| Crystal | Space group | Theory | Remark | Result |
|---|---|---|---|---|
| CdTe(001) contacted by RhGa | - | ML-r²SCAN with HSE06 band edges | this method failed a lab check | electron barrier 0.44 eV |
| ordered BeSe0.5S0.5 | I-42d | ML-r2SCAN meta-GGA | - | mean lattice thermal conductivity with one isotope of each element at 300 K by the Boltzmann equation in r2SCAN 67 W/(m K) |
| LiCo7Cd16Ga8Te32 | I-42m | ML-HSEsol | - | formation energy -0.41 eV/atom |
| P63/mmc Pt2Si3(0001) on Pm-3m SrTiO3(100) | - | ML-r²SCAN+rVV10 with HSE06 band edges | this method failed a lab check | electron barrier 0.22 eV |
| MgPd on InAlP2(001) | - | ML-r²SCAN with HSE06 band edges | this method failed a lab check | electron barrier 1.06 eV |
| Li(110) deposited on Zn2SnO4(100) [spinel (110)] | - | ML-r²SCAN+rVV10 | this method failed a lab check | work of separation 3.06 J/m² |
| GaPdAgIn | Pca2_1 | ML-r2SCAN meta-GGA | - | shear modulus 31.7 GPa |
| a-Si0.388C0.612:H (33 at.% H, mass density 2.224 g cm⁻³) | - | ML-r2SCAN meta-GGA | a learned potential made the glass | static dielectric constant 7.23 |
| La2Pt3RhAl4 | P-4m2 | ML-r2SCAN meta-GGA | - | estimated band gap 0.00 eV |
| a-Ca–Ta–Sb–Se (33 at.% Ca, 8 at.% Ta, 11 at.% Sb and 48 at.% Se) | - | ML-r²SCAN+rVV10 | a learned potential made the glass | formation energy -1.16 eV/atom |
| MgNiCu | Cmcm | ML-r2SCAN meta-GGA | - | plasma frequency 5.50 eV |
| La2SiO5(010)/Sc4C3(100) | - | ML-r²SCAN+rVV10 with HSE06 band edges | - | valence offset (film less substrate) -4.56 eV |